| Crystal | Space group | System | Theory | Remark | Result |
|---|---|---|---|---|---|
| rhombohedral Ag2SnTeO6 | R3, no. 146 | - | ML-DFT-r2SCAN | - | Debye temperature of the mean phonon frequency 622 K |
| ZrO1.15N0.567 glass | - | - | ML-r²SCAN+rVV10 | a learned potential made the glass | mean coordination of the cations 6.14 |
| La(111) on HfN(110) (rock salt structure) | - | - | ML-r²SCAN+rVV10 | this method failed a lab check | contact angle 0 degrees |
| monoclinic Bi6Mo2O15 | C2, no. 5 | - | ML-r²SCAN shifted to the HSE06 gap | - | refractive index at long wavelengths 2.27 |
| cubic MgRhPdCo | F-43m, no. 216 | - | ML-DFT-r2SCAN | probably metallic, and in good metals electrons carry most of the heat | minimum lattice thermal conductivity 0.97 W/(m K) |
| Sr2TiMoO6 | C2/m | - | ML-r²SCAN+U | - | vibrational free energy (1000 K) -250 meV/atom |
| tetragonal TaNi5Zn4 | P4/mmm, no. 123 | - | ML-DFT-r2SCAN | - | elastic constant (C44) 119.5 GPa |
| rhombohedral Hf2Al2InSi3Ir | R-3m, no. 166 | - | ML-DFT-r2SCAN | - | resistivity times mean free path along worst axis 53 ×10⁻¹⁶ Ω m² |
| Ta5MnRh4 | P4/mmm | - | ML-DFT-r2SCAN | - | interband ε2 (1.5 eV) 24.6 |
| orthorhombic Tb2S3 | Pnma, no. 62 | Hf_Tb, growth conditions giving the lowest defect formation energy | ML-r²SCAN with HSE06 band edges | further charges may be stable | formation energy with Fermi level at valence band top (charge +1) -1.21 eV |
| orthorhombic AlTaO4 | Cmc21, no. 36 | - | ML-DFT-HSE06 | - | predicted band gap with spin-orbit coupling 4.85 eV |
| Ba2Ge | Fm-3m | - | ML-DFT-r2SCAN | - | predicted least direct gap slope with log volume 1.34 eV |
| tetragonal HfCuGaGe | P4/nmm, no. 129 | - | ML-DFT-r2SCAN | - | reflectance (dip in reflectance) 42.8 % |
| rhombohedral AgYSe2 | R-3m, no. 166 | - | ML-r²SCAN+rVV10 and r²SCAN | - | hole polaron mass 0.53 m_e |
| Mg26Cu6Ag4Pd3 | I4/mmm | - | ML-DFT-r2SCAN | - | resistivity times mean free path along best axis 12.9 ×10⁻¹⁶ Ω m² |
| monoclinic MnTeF6 | C2/c, no. 15 | - | ML-DFT-r2SCAN | - | elastic constant (C11) 37 GPa |
| amorphous Si50B26C18H6 at 2.402 g/cm³ | - | - | ML-r²SCAN+rVV10 | a learned potential made the glass; the potential biases the coordination | mean coordination 4.2 |
| tetragonal Zr10Zn2SbPt3 | I4/mmm, no. 139 | - | ML-r²SCAN+rVV10 | - | predicted band gap with spin-orbit coupling 0.00 eV |
| tetragonal BaIr4Sn6 | I-42m, no. 121 | - | ML-DFT-r2SCAN | - | resistivity times mean free path along best axis 26.6 ×10⁻¹⁶ Ω m² |
| Ba2Ca2Ga4CoIr3 | P21/m | - | ML-DFT-r2SCAN | - | absorption of a small sphere in water (400 to 700 nm) 19.8 μm²/μm³ |
| triclinic Na6Ca9(PO4)8 | P-1, no. 2 | - | ML-r²SCAN shifted to the HSE06 gap | - | onset of direct absorption at 1 per μm 7.63 eV |
| hexagonal La2IrGa3 | P63/mmc, no. 194 | - | ML-DFT-r2SCAN | - | states at Fermi level 0.400 per eV per atom |
| rhombohedral NiCu3MnRh3O12 | R-3, no. 148 | - | ML-DFT-r2SCAN | - | size of the spin polarisation at Fermi level 94.3 % |
| amorphous Sb26Ge4Se70 | - | - | ML-r²SCAN+rVV10 | a learned potential made the glass | mean coordination 2.4 |